Rough figures, taken from calculations and perturbed at random

Task: estimate the approximate r2SCAN result for P(i), q = +1 in zinc-blende ZnTe.
Answer: hopping barrier for long-range diffusion (in all three dimensions) 0.9 eV

Q: What does approximate r2SCAN give for Te_Si + V_Si complex, q = 0 in Si (diamond-cubic, unpaired electrons: 2) (remark: If the spin changes on the way, to 0 unpaired electrons, the barrier in r2SCAN could be as low as 1.95 eV; If the spin changes on the way, to 0 unpaired electrons, the barrier in HSE06 could be as low as 1.97 eV)?
A: The rate-limiting migration barrier (in all three dimensions) is 1.91 eV.

Q: What does approximate HSE06 give for In-site Zn with an adjacent In vacancy in charge state -4 in bixbyite In2O3 (remark: The guest and the vacancy have formal charges of one sign, so they may repel, and be kept together only by the definition)?
A: The long-range migration barrier (in all three dimensions) is 1.64 eV.